Predictions of a model fitted to DFT for real and hypothetical materials

compound  symmetry  functional  ionization potential [eV]
ordered W0.5Mo0.5S2(11-20)  R-3m  ML-DFT (r2SCAN)  5.22
GeO5S(100)  P4_122  ML-DFT (r2SCAN)  9.19
La32PN31(211)  Pm-3m  ML-DFT (r2SCAN)  2.55
CuSbTeSe(001)  Pnma  ML-r2SCAN+rVV10  4.91
Ta9Pb12O20F29(310)  I4/m  ML-DFT (r2SCAN)  6.73
trirutile-type NiSb2O6(110)  -  ML-r2SCAN+U  7.30
Ag3Sn2GeBi3Te9(021)  P2_1/c  ML-r2SCAN+rVV10  4.76
CdBe2CaGe4As8(20-1)  C2  ML-DFT (r2SCAN)  4.79